Within ML-r²SCAN+rVV10 with HSE06 band edges, the W(110)/ZnWO₄(010) interface is found to have an electron Schottky barrier of 0.36 eV.